# Estimates from a network trained on simulations for known or invented materials (not simulated directly)

ML-r2SCAN+rVV10 with HSE06 band edges run on LaAlO3(10−10) (rhombohedral perovskite structure)–Rh(111) interface finished: electron barrier = 2.40 eV
ML-r2SCAN+rVV10 with HSE06 band edges run on BN(0001) (layered boron nitride structure)–Re(0001) interface finished: electron barrier = 2.82 eV
ML-r2SCAN+rVV10 with HSE06 band edges run on Al2SiO5(101) (andalusite structure)–La(111) interface finished: electron barrier = 1.92 eV
ML-r2SCAN+rVV10 with HSE06 band edges run on ThO2(111) (fluorite structure)–K(110) interface finished: electron barrier = 1.07 eV
ML-r2SCAN+rVV10 with HSE06 band edges run on BiOCl(001) (matlockite structure)–CuPd(110) interface finished: electron barrier = 0.02 eV
ML-r2SCAN+rVV10 with HSE06 band edges run on Li(110) on CaWO4(001) (scheelite structure) finished: electron barrier = 0.61 eV
ML-r2SCAN+rVV10 with HSE06 band edges run on Sn(100) on Ga2O3(010) (β-gallia structure) finished: electron barrier = 0.98 eV
ML-r2SCAN+rVV10 with HSE06 band edges run on HfO2(111) (baddeleyite structure)–CuAu(101) interface finished: electron barrier = 2.04 eV